These calculated values have been blurred a little, so none is exact.

What does approximate r2SCAN give for the activation energy of the diffusion coefficient of vanadium migration by the vacancy mechanism in Ru (P63/mmc, hcp, on Ru's site, paired with a vacancy of Ru)? about 5.46 eV.
Within the approximate r2SCAN approximation, the activation energy of the diffusion coefficient for vacancy-assisted diffusion of substitutional copper on aluminum sites in aluminium (Al) takes the value 1.42 eV.
Note on vacancy-assisted diffusion of substitutional magnesium on copper sites in copper (Cu): activation energy of the diffusion coefficient with approximate r2SCAN is 1.51 eV.
Density functional theory with approximate r2SCAN puts the activation energy of the diffusion coefficient for vacancy-assisted diffusion of substitutional magnesium on tantalum sites in bcc elemental tantalum at 3.72 eV.
Question: For vacancy-assisted diffusion of substitutional palladium on rhodium sites in elemental rhodium (Rh), what is the activation energy of the diffusion coefficient in approximate r2SCAN? Answer: about 3.42 eV.
With approximate r2SCAN, the activation energy of the diffusion coefficient for Ti migration by the vacancy mechanism in Rh (Fm-3m, fcc, on Rh's site, paired with a vacancy of Rh) is 2.9 eV.
For Cu migration by the vacancy mechanism in Pt (Fm-3m, fcc, on Pt's site, paired with a vacancy of Pt), the activation energy of the diffusion coefficient at the approximate r2SCAN level of theory is 1.6 eV.
For the activation energy of the diffusion coefficient for Zr migration by the vacancy mechanism in Ti (P63/mmc, hcp, on Ti's site, paired with a vacancy of Ti), the approximate r2SCAN value is about 2.29 eV.
Result for vacancy-assisted diffusion of substitutional ruthenium on silver sites in metallic silver (Ag), approximate r2SCAN level, activation energy of the diffusion coefficient: 2.14 eV.
